Approximate values: calculated results with some random noise added.

Here the GB segregation energy at the energetically preferred site for Ru solute in Pd at 800 K is given by approximate r2SCAN as -0.48 eV.
The approximate r2SCAN+rVV10 prediction for the work of interfacial separation of hexagonal TaSi$_{2}$ (10-10) grown on cubic RuTe$_{2}$ (110) (remark: this method failed a lab check: work of separation) is 2.33 J/m2.
Q: What is the approximate r2SCAN (Ansatz, on a learned potential's structure, mesh ang: 32) E$_{seg}$ per defect for a Σ17(410) grain boundary in Cu with S in hole 1 and O for its roomy atom? A: -1.07 eV.
Approximate HSE06 predicts the binding energy E$_{b}$ (positive if bound) for (La$_{Zr}$–Ta$_{Hf}$)$^{+}$ from La$_{Zr}^{0}$ + Ta$_{Hf}^{+}$ for Ta incorporated on the Hf sublattice adjacent to La incorporated on the Zr sublattice in HZO (HfZrO$_{4}$) (Pc, modeled as an ordered alloy) to be 0.00 eV.
Method: approximate HSE06 + SOC; property: conduction band offset of In$_{0.4375}$Al$_{0.5625}$As with respect to AlAs$_{0.1875}$P$_{0.8125}$; structure: AlAs$_{1-x}$P$_{x}$ (x = 0.8125)/In$_{x}$Al$_{1-x}$As (x = 0.4375) on a (001) Al$_{0.0625}$Ga$_{0.9375}$As substrate; value: about 0.3 eV.
Method: approximate r2SCAN; property: upper-bound estimate of the three-dimensional migration energy barrier; structure: Sc migration by the vacancy mechanism in TiO2 (I41/amd, anatase, on Ti's site, paired with a vacancy of Ti, charge -5) (remark: The guest and the vacancy have formal charges of one sign, so they may repel, and be kept together only by the definition); value: 2.11 eV.
For N incorporated on the O sublattice adjacent to F incorporated on the O sublattice in hafnium silicate (HfSiO$_{4}$) (I4$_{1}$/amd) (remark: the host may rearrange around F_O–N_O(-2)), the metastable (-/2-) defect level below the bottom of the conduction band expected from approximate HSE06 is 2.34 eV.
For a system consisting of Mn on Ga's site next to a vacancy of Ga in wurtzite GaN (P63mc), the approximate r2SCAN binding energy E$_{b}$ (positive if bound) for (Mn$_{Ga}$–V$_{Ga}$)$^{+}$ from Mn$_{Ga}^{+}$ + V$_{Ga}^{0}$ is 1.51 eV.
Next is hexagonal LiO (11-20) with a monoclinic SrBi$_{2}$O$_{4}$ (100) overlayer, where approximate r2SCAN+rVV10 with HSE06 band edges puts the valence band offset of SrBi$_{2}$O$_{4}$ with respect to LiO at about 0.67 eV.
What does approximate HSE06 give for the E(solute in Ge) − E(solute in Si$_{0.25}$Ge$_{0.75}$) of Sn_Ge or Sn_Si at the Ge/Si$_{0.25}$Ge$_{0.75}$(001) heterointerface (1.59 x 10^14 cm^-2) (remark: the alloy is an ordered stand-in)? 0.04 eV.
For Ge incorporated on the Y sublattice adjacent to Al incorporated on the Y sublattice in cubic yttrium oxide (Ia-3), approximate HSE06 gives the binding energy E$_{b}$ (positive if bound) for (Al$_{Y}$–Ge$_{Y}$)$^{2+}$ from Al$_{Y}^{+}$ + Ge$_{Y}^{+}$ as about 0.67 eV.
The table lists the approximate r2SCAN+rVV10 with HSE06 band edges valence band offset of GaSe with respect to SnSe for SnSe/GaSe bilayer (remark: this method failed a lab check: barrier for holes) as about -1.47 eV.
Note that the approximate r2SCAN (Ansatz, on a learned potential's structure, mesh ang: 24) E$_{seg}$ per defect for a Σ11(113) grain boundary in Rh with B for its tight atom is about -0.13 eV.
Note that the approximate r2SCAN+rVV10 with HSE06 band edges n-type Schottky barrier for P4/mmm TiAlN2(001) [rock salt (100)] on I4/mmm Bi2O2Se(103) (remark: this method failed a lab check: a barrier's change between two metals on one substrate) is about -0.35 eV.
For Sr on Hf's site in HfO2 (Pca21), we find the approximate HSE06 metastable (0/-) defect level below the bottom of the conduction band to be 5.05 eV.
The entry for Co hopping between interstitial positions in hafnium oxide (HfO$_{2}$) (P2$_{1}$/c, monoclinic, q=0, unpaired electrons: 1) records the approximate HSE06 barrier to migration along the (1 0 0) plane as 2.7 eV.
